About these data: all values are estimated by a machine-learned model of the named method and are neither calculated nor measured. Some random noise has been added.

The ML-predicted r2SCAN+rVV10 value of the relaxed work of adhesion for an overlayer of Cr(110) on NaCl(001) (rock salt structure) with a sheet density of 6.5e14 S atoms per cm² at the buried interface (remark: this method failed a lab check: a work of adhesion's change between two substrates) is about 0.52 J/m².
The relaxed separation work (lower of the values for leaving the impurity on the film or on the substrate) obtained with ML-predicted r2SCAN+rVV10 for Cu(001)/Mo2C(111) (ζ-Fe2N structure) with N impurities at 4.1e14 cm⁻² between film and substrate (remark: this method has passed no lab check, and failed one on pairs that react) is 2.87 J/m2.
With exchange and correlation described by ML-predicted r2SCAN, the work of adhesion (energy per area to part the interface into relaxed surfaces, leaving the impurity where the energy is lower) for an overlayer of Pt(001) on SrMoO4(112) (scheelite structure) with N at 3/4 monolayer coverage at the buried interface (remark: not checked against measurements) is 0.1 J/m².
Within ML-predicted r2SCAN, the relaxed separation work (lower of the values for leaving the impurity on the film or on the substrate) for the TiAl(101)-on-La2SiO5(-101) (X1 oxyorthosilicate structure) interface carrying 0.70 ML of F (remark: not checked against measurements) comes to 0.37 J/m2.
For a system consisting of the Ce(001)-on-anti-CdI2-type Ta2C(01-12) interface carrying C at a dose of 2.7e14 cm^-2 (remark: not checked against measurements), the ML-predicted r2SCAN relaxed separation energy per unit area is 3.2 J/m2.
